Estimates from a network trained on simulations:

Calculations on sulfur replacing fluorine in LiAuF₄ (lithium tetrafluoroaurate) (C2/c) with ML-HSE06 (remark: further charges may be stable) yield an acceptor level (0/−) above Ev of 3.29 eV. Calculations on rhombohedral CaPtF₆ (01-12) on top of hexagonal WSe₂ (0001) with ML-r2SCAN+rVV10 with HSE06 band edges yield an Ev(film) - Ev(substrate) of -3.84 eV. With ML-r2SCAN, we obtain for LiGeSeS (P-1) a κL (avg., isotopically pure, 300 K, r2SCAN-BTE) of 2.30 W m-1 K-1. Calculations on NaCu8Cd4P3 (P4/mmm) with ML-r2SCAN yield a K0 of 86 GPa.